rhombohedral Mg5SeS4 in R3m, interstitial H (H_i) by ML-DD-RSH-CAM (remark: further charges may be stable) → charge-state transition level (+1/0) referenced to the VBM 2.61 eV
monoclinic Al2Si2O7 in C2/c, Ti substituting for Al (TiAl) by ML-r²SCAN with HSE06 band edges (remark: further charges may be stable) → charge-state transition level (+1/0) referenced to the VBM 3.58 eV
hexagonal gallium selenide in P6_3/mmc, Cl substituting for Se (ClSe) by ML-hybrid DFT (HSE06) (remark: further charges may be stable) → charge-state transition level (+1/0) referenced to the VBM 1.19 eV
tetragonal ZnCd2MgTe4 in I-4, Al substituting for Mg (AlMg) by ML-hybrid DFT (HSE06) (remark: further charges may be stable) → charge-state transition level (+1/0) referenced to the VBM 2.15 eV
triclinic antimony oxysulfide in P-1, N substituting for O (NO) by ML-r²SCAN+rVV10 with HSE06 band edges (remark: further charges may be stable) → charge-state transition level (+1/0) referenced to the VBM 0.33 eV
Ag16Zn8Si8Se31S in P1, Mn on Zn's site by ML-r²SCAN+rVV10 with HSE06 band edges (remark: further charges may be stable) → charge-state transition level (+1/0) referenced to the VBM 0.02 eV
C7H8OS2 in Pca21, P on C's site by ML-hybrid DFT (HSE06) (remark: further charges may be stable) → charge-state transition level (+1/0) referenced to the VBM 1.18 eV
SrYF5 in C2/c, Ti on Y's site by ML-r²SCAN with HSE06 band edges (remark: further charges may be stable) → charge-state transition level (+1/0) referenced to the VBM 4.85 eV
tetragonal ZnCdS2 in P-4m2, Co substituting for Zn (CoZn) by ML-hybrid DFT (HSE06) (remark: further charges may be stable) → charge-state transition level (+1/0) referenced to the VBM 0.01 eV
monoclinic Pd2AlAgO6 in C2/c, N substituting for O (NO) by ML-DD-RSH-CAM (remark: further charges may be stable) → charge-state transition level (+1/0) referenced to the VBM 0.25 eV
rhombohedral Ir2TlS3 in R-3m, Br substituting for S (BrS) by ML-r²SCAN with HSE06 band edges (remark: further charges may be stable) → charge-state transition level (+1/0) referenced to the VBM 1.11 eV
trigonal tin disulfide in P-3m1, Nb substituting for Sn (NbSn) by ML-DD-RSH-CAM (remark: further charges may be stable) → charge-state transition level (+1/0) referenced to the VBM 1.31 eV
monoclinic lanthanum oxyorthosilicate in C2/c, Al substituting for Si (AlSi) by ML-DD-RSH-CAM (remark: further charges may be stable) → charge-state transition level (+1/0) referenced to the VBM 1.39 eV
tetragonal Cd2BeMgGe4P8 in I-4, P-site vacancy (VP) by ML-hybrid DFT (HSE06) (remark: further charges may be stable) → charge-state transition level (+1/0) referenced to the VBM 0.55 eV
NiPt3P8 in R-3, interstitial H by ML-DD-RSH-CAM (remark: further charges may be stable) → charge-state transition level (+1/0) referenced to the VBM 0.64 eV
cubic cadmium telluride in F-43m, Sc substituting for Cd (ScCd) by ML-hybrid DFT (HSE06) (remark: further charges may be stable) → charge-state transition level (+1/0) referenced to the VBM 1.59 eV